{"compound": "Cd (0001)/Ta2C (0001) (anti-CdI2 structure)", "method": "ML-r2SCAN+rVV10", "remark": "this method failed a lab check", "work of separation [J/m²]": 2.85}
{"compound": "Sr3AlO4F", "space_group": "C2, No. 5", "method": "ML-r2SCAN meta-GGA", "predicted band gap [eV]": 4.84}
{"compound": "CdMgZnF6", "space_group": "P-31c, No. 163", "method": "ML-r2SCAN+U", "remark": "without LO-TO splitting", "highest zone-center phonon frequency [cm⁻¹]": 522}
{"compound": "CoNi3Y4", "space_group": "P21/m, No. 11", "system": "single Co ↔ Ni site swap, charge: 0", "method": "ML-r2SCAN meta-GGA", "energy to exchange two nearby atoms [eV]": 0.01}
{"compound": "Cd4Se3S", "space_group": "F-43m", "method": "ML-r2SCAN+rVV10", "mean lattice thermal conductivity with one isotope of each element at 300 K by the Boltzmann equation in r2SCAN [W/(m K)]": 6.9}
{"compound": "Sr2HfS4", "space_group": "I4/mmm, No. 139", "method": "ML-r2SCAN meta-GGA", "static dielectric constant": 40.7}
{"compound": "ScTaO3S", "space_group": "C2/m, No. 12", "method": "ML-r2SCAN+rVV10", "shear modulus [GPa]": 53}
{"compound": "monolayer α-In2Se3 (octahedral In down) on W(110)", "method": "ML-r2SCAN+rVV10 with HSE06 band edges", "remark": "this method failed a lab check", "electron barrier [eV]": 0.22}
{"compound": "Na2BaW2O8", "space_group": "R-3", "system": "interstitial Ba, in the growth that favours it most", "method": "ML-r2SCAN with HSE06 band edges", "remark": "further charges may be stable", "formation energy with Fermi level in mid gap [eV]": 1.54}
{"compound": "amorphous SiO2–HfO2 dielectric stack incorporating a layer of Li–Zr–O with cation fractions of 75% Li and 25% Zr", "method": "ML-r2SCAN meta-GGA", "remark": "a learned potential made the glass; this method failed a lab check; the HfO2 is largely crystalline", "threshold shift [V]": -0.739}
{"compound": "Cu", "system": "dilute limit of Ge doping", "method": "ML-r2SCAN meta-GGA", "heat of solution from its element [eV]": 0.05}
{"compound": "Sr(001) on Nb2O5(100) (B-type pentoxide structure)", "method": "ML-r2SCAN+rVV10 with HSE06 band edges", "electron barrier [eV]": 0.24}
{"compound": "CeFe2Ge2", "space_group": "I4/mmm", "method": "ML-r2SCAN meta-GGA", "remark": "without LO-TO splitting", "highest zone-center phonon frequency [cm⁻¹]": 253}
{"compound": "CsCl-type LiTl (100)/cubic CsF (100) stack", "method": "ML-r2SCAN+rVV10", "remark": "this method failed a lab check", "work of separation [J/m²]": 0.49}
{"compound": "Ba3Fe2O6", "space_group": "I4/mmm, No. 139", "system": "Ba_{i} center", "method": "ML-HSE06 hybrid DFT", "remark": "further charges may be stable", "transition level above valence band (+1/0) [eV]": 2.81}
{"compound": "NiO", "space_group": "Fd-3m", "system": "(100) surface", "method": "ML-RPBE", "adsorption energy of C by RPBE [eV]": 4.25}